Machine-learning estimates, not calculations

{"formula": "P4/mmm TaRu(101) on Fm-3m Co(100)", "xc": "surrogate r²SCAN+rVV10", "ideal work of separation [J m-2]": 5}
{"formula": "Pm-3m ThRh3(100) on I4/mmm MoSi2(101)", "xc": "surrogate r²SCAN+rVV10", "ideal work of separation [J m-2]": 5.2}